Calculated results with some random noise added

formula; case; functional; result
baddeleyite-type HfO2; complex of Sr on the Hf site and a H_i interstitial; approximate HSE06; binding energy associated with Sr_Hf(-2) + H_i(-1) → Sr_Hf–H_i(-3) -0.07 eV
4H-SiC; S_C-Sc_Si pair; approximate HSE06; binding energy when E_F lies at the valence band's top 1.21 eV
diamond cubic Si; Sb on Si's site next to interstitial C; approximate HSE06; transition level above valence band (+1/0) 0.6 eV